Approximate values from a learned model (not calculations)

According to ML-r2SCAN+rVV10, hexagonal CdSe(11-20) on top of FeTe2(010) [Pnnm] (remark: this method failed a lab check) has a work of separation of 0.5 J/m^2.
At the ML-r2SCAN+rVV10 level, K2NpGeTe4 (F-43m) shows a hole effective mass m_h* of 0.9 m0.
According to ML-r2SCAN+rVV10, CaSr3Sb2O (I4mm) has a hole effective mass m_h* of 0.4 m0.
At the ML-r2SCAN meta-GGA level, the (1 1 0) surface plane of MgBa3Cr8O16 (P-4m2) shows a VBM depth below vacuum of 3.3 eV.
At the ML-r2SCAN+rVV10 level, Fm-3m Pt(111) on Cmc21 Ca3Ti2O7(100) (remark: this method failed a lab check) shows a work of separation of 1.3 J/m^2.
At the ML-r2SCAN+rVV10 level, the ZrSiTe/single-layer PdS2 contact shows a work of adhesion W_adh for rigid separation of 0.3 J/m^2.
According to ML-r2SCAN+rVV10, Zn2Be8Te7S3 (P1) has a G-modulus of 44 GPa.
According to ML-r2SCAN with HSE06 band edges, Br_{O} in K4Cu8B4Br7ClO12 (R32) (at the chemical potential limit most favorable to the defect) (remark: further charges may be stable) has a defect formation energy with E_F halfway between the VBM and CBM of 2.2 eV.
At the ML-r2SCAN meta-GGA level, Cs4MgZn3Ga4F24 (R-3m) shows an estimated VBM–CBM gap of 5.7 eV.
At the ML-r2SCAN with HSE06 band edges level, a VIr3 contact to H-terminated diamond(100) (remark: this method failed a lab check) shows an n-type Schottky barrier height of 4.8 eV.
According to ML-r2SCAN+rVV10, the (0 0 1) surface plane of Zr3ZnN (Cmcm) has an electron work function of 3.5 eV.
According to ML-r2SCAN meta-GGA, a PdCu contact to CdTe(110) has an interface energy of 0.5 J/m^2.